compound; functional; remark; n-type Schottky barrier height [eV]
Pbcn W2C(101) on R3c LiTaO3(11-20); ML-r²SCAN+rVV10 with HSE06 band edges; this method failed a lab check; 1.12
CuAl (10-1) (C2/m) on top of CaS (100) (Fm-3m); ML-r²SCAN+rVV10 with HSE06 band edges; this method failed a lab check; 0.83
P6/mmm NbAu2(10-10) on P4/nmm LaOCl(001); ML-r²SCAN+rVV10 with HSE06 band edges; this method failed a lab check; 1.11
TiRu (110) (Pm-3m) on top of BeSe (111)A (F-43m); ML-r²SCAN+rVV10 with HSE06 band edges; this method failed a lab check; 1.37
Nb5Ge3 (101) (I4/mcm) on top of MgO2H2 (0001) (P-3m1); ML-r²SCAN+rVV10 with HSE06 band edges; this method failed a lab check; 1.74
Zr5Al3C (10-10) (P63/mcm) on top of SrTa2O6 (101) (Pnma); ML-r²SCAN+rVV10 with HSE06 band edges; this method failed a lab check; 0.37
Ti2O (0001) (P-3m1) on top of KCl (100) (Fm-3m); ML-r²SCAN+rVV10 with HSE06 band edges; this method failed a lab check; 0.72
Pm-3m LaMg(100) on Pc Ag2ZnSiS4(010); ML-r²SCAN+rVV10 with HSE06 band edges; this method failed a lab check; 0.80
MoP (0001) (P-6m2) on top of Nb2O5 (100) (C2/c); ML-r²SCAN+rVV10 with HSE06 band edges; this method failed a lab check; 0.53
Bi4Se3 (0001) (R-3m) on top of Bi2Al4O9 (010) (Pbam); ML-r²SCAN+rVV10 with HSE06 band edges; this method failed a lab check; 1.70
Im-3m W(110) on I-42d MgSiAs2(110); ML-r²SCAN+rVV10 with HSE06 band edges; this method failed a lab check; 0.50
Cr3C2 (001) (Pnma) on top of Li2O (111) (Fm-3m), coincidence cell 2; ML-r²SCAN+rVV10 with HSE06 band edges; this method failed a lab check; 3.45
Ti2InN (0001) (P63/mmc) on top of KLuS2 (0001) (R-3m); ML-r²SCAN+rVV10 with HSE06 band edges; this method failed a lab check; 3.08
IrSi (011) (Pnma) on top of Y2GeO5 (20-1) (C2/c); ML-r²SCAN+rVV10 with HSE06 band edges; this method failed a lab check; 1.67
Cr3C (001) (Pnma) on top of Bi2Te2Se (0001) (R-3m); ML-r²SCAN+rVV10 with HSE06 band edges; this method failed a lab check; -0.62
ZrSiSe (001) (P4/nmm) on top of AgCu2PS4 (110) (Pmn21); ML-r²SCAN+rVV10 with HSE06 band edges; this method failed a lab check; 1.69
Cmcm Y3Ge4(001) on I4/mmm Sr2TiO4(001); ML-r²SCAN+rVV10 with HSE06 band edges; this method failed a lab check; 0.00
Cu (110) (Fm-3m) on top of Cu2SiS3 (010) (Cc); ML-r²SCAN+rVV10 with HSE06 band edges; this method failed a lab check; 1.53
NdTe (100) (Fm-3m) on top of SrZn2P2 (0001) (P-3m1); ML-r²SCAN+rVV10 with HSE06 band edges; "this method failed a lab check; 4f levels left out"; 0.42
Ag (111) (Fm-3m) on top of MgTe (11-20) (P63mc), coincidence cell 3; ML-r²SCAN+rVV10 with HSE06 band edges; this method failed a lab check; 1.44
ScGe (001) (Cmcm) on top of SiC (100) (F-43m); ML-r²SCAN+rVV10 with HSE06 band edges; this method failed a lab check; 0.47
MoB2 (10-14) (R-3m) on top of OsSi (110) (P213); ML-r²SCAN+rVV10 with HSE06 band edges; this method failed a lab check; 0.70
ZrTe5 (021) (Cmcm) on top of Sr2GeSe4 (100) (Ama2); ML-r²SCAN+rVV10 with HSE06 band edges; this method failed a lab check; 1.48
Ti5Te4 (100) (I4/m) on top of As2Se3 (010) (P21/c); ML-r²SCAN+rVV10 with HSE06 band edges; this method failed a lab check; 0.85